Properties predicted by machine learning for known or invented materials:

- R-3c Al2O3(0001) on F-43m ZnS(110): ML-r2SCAN+rVV10 (remark: this method failed a lab check) work of separation W_sep 0.80 J m⁻²